Estimates, from a fitted model

Columns: ML-estimated formation enthalpy [eV/atom]; ML-estimated volume per atom [Å³]
KBrO2F2 = -1.14 17.35
Nb2C = -0.60 13.89
CaPbO3 = -1.99 13.69
F6SiSr = -3.81 12.12
GdV6Al6 = -0.32 15.85
Sm2MnS4 = -1.96 22.7
ZnH2 = 0.04 11.14
GdMg4 = -0.09 25.3
In2Rh = -0.41 19.42
LiNdF4 = -4.04 12.46
Be3Ga2P4 = -0.44 15.70
Tm5P3 = -1.40 22.9
Ba0.4Co2.6O4 = -1.56 10.29
Nd2SnHg4Pd2 = -0.66 21.8
Re2Si3H8S8N6 = -0.44 15.98
Zn3Pd5 (Pbam) = -0.52 14.20
Cs3KCe2NdBr13 = -2.20 37.8
K2Sn3O7 = -1.99 14.77
LuGa3Ni5Rh = -0.53 13.45
Ni0.9In0.1O = -1.30 9.60
Tb2Pt2O7 = -2.23 12.06
BaMnO2 = -2.49 16.63
Sc3P2 = -1.44 19.12
RbHoF4 = -3.97 16.88